1. NiSb2 in Fm-3m: ML-r2SCAN meta-GGA magnitude of the spin polarisation of the Fermi-level density of states 5 %
2. Ni₂ZnB₂ in P4/mbm: ML-r2SCAN meta-GGA spectral reflectance R(λ) at 633 nm 52 %
3. Pd₃AgZn₁₂ in P4/mmm: ML-r2SCAN meta-GGA spectral reflectance R(λ) at 550 nm 67 %
4. Ba2Mn5Ge4 in C2/m: ML-r2SCAN meta-GGA total DOS at the Fermi energy 0.35 per eV per atom
5. PaS₂I in Pmmn: ML-r2SCAN+rVV10 electron m* (∥ c) 11 m0
6. SrIn5Al in P4/mmm: ML-r2SCAN meta-GGA cohesive energy of the solid 2.7 eV atom⁻¹
7. Ga₂HfO₅ in P1̄: ML-r2SCAN meta-GGA Fröhlich coupling constant α for electrons 1.6
8. Cr₄BAsO₉ in P4/m: ML-r2SCAN with spin–orbit coupling conduction-band spin-splitting coefficient α 0.000 eV Å